Estimates, from a fitted model

compound | ML-estimated lattice parameter a [Å]
NdZn3Si (P4mm), 4.537
TlRhF6 (R-3), 5.175
PrFe0.47Ru0.53AsO (P4/nmm), 4.016
Y10Ir2.5Cd1.5 (P63/mmc), 11.45
Ho3GaN (Pm-3m), 4.661
Ge0.236Si0.2172Sn0.5068Mn0.04Te (Fm-3m), 7.89
MnBe(CoO2)4 (Fd-3m), 8.53
Ca2BrI (P63/mmc), 4.501